Bi1 O3 Sr1 (space group C2/c) by ML-r²SCAN => elastic constant (C13) 81 GPa
Ga4 Sn1 Ta2 (space group I-42d) by ML-r2SCAN+rVV10 => elastic constant (C13) 71 GPa
Ba2 Ge1 P2 (space group Cmce) by ML-r²SCAN => elastic constant (C13) 27 GPa
Ga1 Mo5 Ti5 Zn3 (space group P4/nbm) by ML-r²SCAN => elastic constant (C13) 110 GPa
Hf1 Mg4 Zn1 (space group P4/mmm) by ML-r²SCAN => elastic constant (C13) 45 GPa
Al2 Mg1 Mo2 O9 Sr1 (space group P3m1) by ML-r2SCAN+U => elastic constant (C13) 112 GPa
Nb2N (space group P-3m1) by ML-r²SCAN => elastic constant (C13) 174 GPa
Ba2 Mn3 O2 Sb2 (space group I4/mmm) by ML-r²SCAN => elastic constant (C13) 34 GPa